* P63/mmc SrIn2P2(10-10) on I-42d CuInSe2(110): ML-r2SCAN+rVV10 interfacial dipole shift -1.3 eV
* Cs7KFe7AuSe16 (Pc): ML-r²SCAN energy separation ΔE to the next valence band 0.02 eV
* lithium nickel borate (P-6): ML-r2SCAN+U+rVV10 J_s 0.00 T
* Ti2VIn4C3 (Pmmn): ML-r²SCAN imaginary dielectric function ε_2 (interband only) at 0.75 eV 38
* NiCu5Zn (Cm): ML-r²SCAN reflectance at 450 nm 62 %
* Co13Ni2 (Cmmm): ML-GGA-PBEsol V/N 11 A^3/atom
* Ag2MnHfS4 (C2): ML-r²SCAN effective mass of electrons along the crystallographic c axis 1.1 m0
* SrLa3V4O12 (P1): ML-r2SCAN+U second-order elastic constant C13 122 GPa
* BaNaLi2NbNiF10 (P21): ML-r2SCAN+U shifted to the HSE06 gap refractive index n in the crystallographic c direction at λ = 589 nm 1.5
* Ir5PtSn2 (I4/mmm): ML-r²SCAN reflectance at 633 nm 61 %
* SiOSe (P2): ML-r2SCAN+rVV10 and r2SCAN ω_LO,max 1101 cm^-1
* Sr4HfN4 (P-1): ML-r2SCAN + SOC spin splitting Δ_CB 0 meV
* Pd3Sb2S8 (P-3m1): ML-r2SCAN+rVV10 electron effective mass for density of states calculations 0.8 m0
* Ba4La4SiAu3 (P4/mmm): ML-r²SCAN imaginary dielectric function ε_2 (interband only) at 2 eV 13
* Na22Ag2Hg3Br24 (P3m1): ML-r2SCAN+rVV10 E_coh with spin-orbit coupling 2.8 eV per atom
* MgHgTe2 (11-20) (R3m): ML-r2SCAN+rVV10 E − E_VBM of occupied surface states 0.20 eV
* C26H16N2S2 (P-1): ML-r2SCAN+rVV10 D_calc 1.5 g cm⁻³
* La6RuRh2Pd (R3): ML-r²SCAN second-order elastic constant C44 17 GPa
* TlMoO4 (C2/c): ML-r2SCAN+U shifted to the HSE06 gap direct absorption onset at α = 1 μm⁻¹ 2.9 eV
* P-3m1 Ag2F(10-10) on a Fm-3m Tl2PtCl6(100) substrate: ML-r2SCAN+rVV10 d_min (film–substrate) 2.5 Å
* C14H12SnLa6O2S2 (P21/c): ML-r2SCAN+rVV10 shifted to the HSE06 gap Δn at 589 nm 0.17
* Cu2AgGa6 (P42/mnm): ML-r²SCAN RMS Fermi velocity 10 ×10⁵ m/s
* Pb5HfTi4O15 (Cm): ML-r2SCAN+U shifted to the HSE06 gap long-wavelength refractive index 2.4
* HfPdZnSn (F-43m): ML-r²SCAN volume-specific absorption cross-section σ_abs/V of a small sphere in H₂O (400–700 nm) 13 μm²/μm³
* VRhTi2 (Cmm2): ML-r²SCAN product of resistivity and mean free path 16 ×10⁻¹⁶ Ω m²
* V2Fe9Ge10Ir3 (Imm2): ML-r²SCAN net magnetization 0.00 μB per atom
* CaB2C2 (I4/mcm): ML-r²SCAN phonon band centre 627 cm^-1
* FePd3N8O8F16 (Cmce): ML-r2SCAN shifted to the HSE06 gap estimated blueshift of the absorption onset from the bandgap 0.05 eV
* Mg4Nb2O9 (P63/m): ML-r²SCAN r²SCAN bandgap excluding SOC 4.4 eV
* Rb2CeP2S7 (C2): ML-r2SCAN + SOC hole-band spin splitting 3.5 meV
* ZnCd3Se4 (P-43m), neutral Va(Se) center: ML-r²SCAN net magnetic moment of the vacancy supercell relative to the pristine supercell 0.00 μ_B
* PbAg2O2 (I4_1/amd), at 300 K: ML-r²SCAN phonon frequency at which cumulative κ_lat reaches 50% of the total 37 cm^-1